{"formula": "AgCoTiS4", "sg": "P2", "xc": "ML-r²SCAN", "conduction-band effective mass [m_e]": 1.07}
{"formula": "BaCe2MgS5", "sg": "I4/mcm", "xc": "ML-r²SCAN", "conduction-band effective mass [m_e]": 1.20}
{"formula": "BeSiHg2GeAs6", "sg": "P-1", "xc": "ML-r²SCAN+rVV10", "conduction-band effective mass [m_e]": 0.231}
{"formula": "Ra2(TeO4)2·H2O", "sg": "C2", "xc": "ML-r²SCAN", "conduction-band effective mass [m_e]": 0.58}
{"formula": "Ba4CoGe2O10", "sg": "Cmce", "xc": "ML-r²SCAN+U", "conduction-band effective mass [m_e]": 24.1}
{"formula": "NbV3O10", "sg": "P4/n", "xc": "ML-r²SCAN+U", "conduction-band effective mass [m_e]": 1.29}
{"formula": "AcPoF", "sg": "P-6m2", "xc": "ML-r²SCAN+rVV10", "conduction-band effective mass [m_e]": 0.246}
{"formula": "Cu2Sc2O5", "sg": "I41/amd", "xc": "ML-r²SCAN+U+rVV10", "conduction-band effective mass [m_e]": 2.07}
{"formula": "Ni3Ga2TiO8", "sg": "R-3m", "xc": "ML-r²SCAN, over all directions", "conduction-band effective mass [m_e]": 1.62}
{"formula": "Ag3WCl2F6", "sg": "R-3", "xc": "ML-r²SCAN", "conduction-band effective mass [m_e]": 2.50}
{"formula": "Pa3Mn8Ag9Te6Se14", "sg": "P2_1/m", "xc": "ML-r²SCAN", "conduction-band effective mass [m_e]": 7.6}
{"formula": "Tb2MoMnO6", "sg": "P21/c", "xc": "ML-r²SCAN+U", "conduction-band effective mass [m_e]": 4.0}
{"formula": "Nd(OH)2Cl", "sg": "C2/c", "xc": "ML-r²SCAN", "conduction-band effective mass [m_e]": 0.86}
{"formula": "Rb2CuV2O4(AsO4)2", "sg": "P2_1/c", "xc": "ML-r²SCAN", "conduction-band effective mass [m_e]": 16.3}
{"formula": "Sr8Zr3CuWO18", "sg": "P2_1/c", "xc": "ML-r²SCAN", "conduction-band effective mass [m_e]": 5.7}
{"formula": "InBS3", "sg": "C2/c", "xc": "ML-r²SCAN+rVV10", "conduction-band effective mass [m_e]": 0.68}